{"compound": "orthorhombic Nb5B6(010)/orthorhombic SrBi2Ta2O9(110)", "method": "ML-r2SCAN+rVV10", "remark": "this method failed a lab check", "interfacial work of separation [J/m2]": 2.93}
{"compound": "body-centered cubic W(100)/hexagonal La(0001)", "method": "ML-r2SCAN+rVV10", "remark": "this method failed a lab check", "interfacial work of separation [J/m2]": 3.52}